# Properties predicted by machine learning for materials that may not exist

We ran ML-r²SCAN+U on Mn2ScO2(YO3) [Pbam, no. 55] and found that its shear modulus is 59 GPa.